Surrogate-model predictions

compound & symmetry & system & method & result \\
\hline
quartz (silica) & P3$_{2}$21 & F$_\text{i}$-Na$_\text{i}$ pair & estimated HSE & binding energy E$_{b}$ (positive if bound) for F$_\text{i}$′ + Na$_\text{i}$′ -> (F$_\text{i}$–Na$_\text{i}$)′′ -0.08 eV \\
monoclinic gallium oxide & - & Ba$_\text{Ga}$-V$_\text{O}$ pair & surrogate HSE & binding energy E$_{b}$ (positive if bound) for Ba$_\text{Ga}$′ + V$_\text{O}^{×}$ -> (Ba$_\text{Ga}$–V$_\text{O}$)′ 0.79 eV \\
cubic boron arsenide & - & Al$_\text{B}$-V$_\text{B}$ pair & ML-predicted HSE & binding energy E$_{b}$ (positive if bound) for Al$_\text{B}^{×}$ + V$_\text{B}$′′′ -> (Al$_\text{B}$–V$_\text{B}$)′′′ 0.44 eV \\
cubic indium oxide & - & As$_\text{O}$-Ga$_\text{In}$ pair & ML-HSE & binding energy E$_{b}$ (positive if bound) for Fermi level at the host's own trapped hole's level 0.94 eV \\
monoclinic hafnium oxide & P2$_{1}$/c & Li$_\text{Hf}$-Ti$_\text{Hf}$ pair & surrogate HSE & binding energy E$_{b}$ (positive if bound) for neutral pair from neutral constituents 0.33 eV \\
4H-silicon carbide & - & Be$_\text{C}$-La$_\text{C}$ pair & ML-HSE & binding energy E$_{b}$ (positive if bound) for Be$_\text{C}$′ + La$_\text{C}^{×}$ -> (Be$_\text{C}$–La$_\text{C}$)′ 1.93 eV \\
beta-silicon nitride & - & Br$_\text{N}$-P$_\text{Si}$ pair & estimated HSE & binding energy E$_{b}$ (positive if bound) for Br$_\text{N}^{×}$ + P$_\text{Si}^{•}$ -> (Br$_\text{N}$–P$_\text{Si}$)$^{•}$ 1.91 eV \\
alpha-quartz germanium dioxide & - & Mo$_\text{Ge}$-Ti$_\text{Ge}$ pair & surrogate HSE & binding energy E$_{b}$ (positive if bound) for Mo$_\text{Ge}^{×}$ + Ti$_\text{Ge}^{×}$ -> (Mo$_\text{Ge}$–Ti$_\text{Ge}$)$^{×}$ 0.15 eV \\
alpha-gallium nitride & - & Al$_\text{Ga}$-Hf$_\text{Ga}$ pair & ML-HSE & binding energy E$_{b}$ (positive if bound) for neutral pair from neutral constituents 0.02 eV \\
IGZO & P2/m & P$_\text{In}$-Sc$_\text{In}$ pair, alloy in an ordered configuration & estimated HSE & binding energy E$_{b}$ (positive if bound) for Fermi level at the valence band maximum 0.19 eV \\
sapphire (alumina) & - & C$_\text{O}$-Li$_\text{Al}$ pair & ML-HSE & binding energy E$_{b}$ (positive if bound) for C$_\text{O}$′ + Li$_\text{Al}$′′ -> (C$_\text{O}$–Li$_\text{Al}$)′′′ -1.32 eV \\
wurtzite zinc oxide & - & Ga$_\text{Zn}$-Cr$_\text{i}$ pair & ML-HSE & binding energy E$_{b}$ (positive if bound) for Fermi level in the middle of the gap -0.76 eV \\
molybdenite (molybdenum disulfide) & P6$_{3}$/mmc & Ta$_\text{Mo}$-Ta$_\text{Mo}$ pair & ML-predicted HSE & binding energy E$_{b}$ (positive if bound) for neutral pair from neutral constituents -0.18 eV \\
zinc-blende gallium arsenide & - & In$_\text{Ga}$-Ti$_\text{Ga}$ pair & ML-predicted HSE & binding energy E$_{b}$ (positive if bound) for In$_\text{Ga}^{×}$ + Ti$_\text{Ga}^{•}$ -> (In$_\text{Ga}$–Ti$_\text{Ga}$)$^{•}$ 0.02 eV \\
wurtzite aluminum nitride & P6$_{3}$mc & Hf$_\text{Al}$-Na$_\text{Al}$ pair & ML-estimated HSE & binding energy E$_{b}$ (positive if bound) for Hf$_\text{Al}^{•}$ + Na$_\text{Al}$′ -> (Hf$_\text{Al}$–Na$_\text{Al}$)$^{×}$ 0.8 eV \\
HfZrO4 & Pc & Mg on Hf's site next to interstitial F, an ordered alloy & ML-HSE & binding energy E$_{b}$ (positive if bound) for Mg$_\text{Hf}$′′ + F$_\text{i}$′ -> (Mg$_\text{Hf}$–F$_\text{i}$)′′′ 0.08 eV \\